Machine-learning estimates for materials that may not exist

When triclinic BeO₇Pu₂ in P1 is calculated with ML-r²SCAN+rVV10, the energy of formation is -2.66 eV per atom.
We ran ML-HSE06 + SOC on Si0.96875Sn0.03125/Si0.4375Ge0.5625 on Si(110) (remark: this method failed a lab check) and found that its electron barrier from the first layer into the second is 0.15 eV.
We ran ML-r²SCAN on a Rh₃Fe/a-Al₂O₃ gate stack, with 2 O/nm² at the interface (remark: a learned potential made the glass) and found that its unrelaxed work of separation is 1.65 J/m².
When amorphous Ge₁₄Si₂₀S₆₆ is calculated with ML-r²SCAN+D3 (remark: a learned potential made the glass), the formation energy is -0.48 eV/atom.
We ran ML-r²SCAN on Sr7In in Pnma and found that its mean linear thermal expansion at 300 K is 19.5 ppm/K.
We ran ML-r²SCAN with HSE06 band edges on Tl-site vanadium in tetragonal SmTe₆Tl₉ in I4/m (in the growth that favours it most) (remark: further charges may be stable) and found that its formation energy with Fermi level in mid gap is 1.33 eV.
We ran ML-r²SCAN0 on monoclinic O₈Sn₃Sr₂ in P2₁/c and found that its electronic permittivity is 3.14.
When tetragonal Fe₃Ni₂Pd₄Rh in P4/mmm is calculated with ML-r²SCAN, the plasma frequency is 5.65 eV.
When Ca3Mg2Fe(CO3)6 in P-1 is calculated with ML-r²SCAN+U and HSE06, the electronic permittivity is 2.69.
We ran ML-r²SCAN+rVV10 on a neutral vacancy on the Ga sublattice in orthorhombic Ag₂BaGa in Cccm (Ga-rich) and found that its defect formation energy is 1.19 eV.
We ran ML-r²SCAN on Cd₂SeTe(110) contacted by NiZn and found that its interface energy is 0.90 J/m².
We ran ML-r²SCAN+rVV10 on amorphous In₃₅Ge₁₇Te₄₈ (remark: a learned potential made the glass) and found that its formation energy is -0.17 eV/atom.